Machine-learning estimates, not calculations

According to ML-predicted HSE06, In substituting for Al complexed with Sr substituting for Al in corundum (aluminium oxide) (remark: shallow levels aren't counted) has a (−1/0) level relative to the valence band maximum of 1.25 eV.

At the ML-estimated HSE06 level, a substitutional Pt atom complexed with a substitutional Te atom in alpha-germanium (remark: shallow levels aren't counted) shows a (+1/+2) level relative to the valence band maximum of 0.06 eV.

At the ML-predicted HSE06 level, Na substituting for Ga complexed with an interstitial H atom in zinc-blende gallium(III) arsenide (F-43m, cubic) (remark: shallow levels aren't counted) shows a (−1/0) level relative to the valence band maximum of 0.07 eV.

According to ML-HSE06, I substituting for Te complexed with an interstitial Mn atom in zinc-blende cadmium(II) telluride (remark: shallow levels aren't counted) has a (0/+1) level relative to the valence band maximum of 1.41 eV.

According to ML-estimated HSE06, Cu substituting for Zr complexed with an interstitial H atom in m-zirconium oxide (remark: shallow levels aren't counted) has a (+1/+2) level relative to the valence band maximum of 0.22 eV.

At the estimated HSE06 level, a substitutional Bi atom complexed with a substitutional Ru atom in diamond cubic elemental silicon (Fd-3m, cubic) (remark: shallow levels aren't counted) shows a (+2/+3) level relative to the valence band maximum of 0.05 eV.

According to ML-HSE06, Be on Si's site next to Hf on Si's site in alpha-quartz SiO2 (P3221) (remark: shallow levels aren't counted) has a (0/+1) level relative to the valence band maximum of 0.06 eV.

According to ML-predicted HSE06, Re on Si's site next to interstitial O in zinc-blende SiGe (F-43m) (an ordered alloy) (remark: shallow levels aren't counted) has a (0/+1) level relative to the valence band maximum of 0.59 eV.